## manganese zirconium sulfide MnZr3S6 (space group R3m)
ML-DFT (r2SCAN) results
product of resistivity and mean free path: 37 ×10⁻¹⁶ Ω m²

## zirconium antimonide ZrSb4 (space group P4/mcc)
ML-r²SCAN+rVV10 results
product of resistivity and mean free path: 25 ×10⁻¹⁶ Ω m²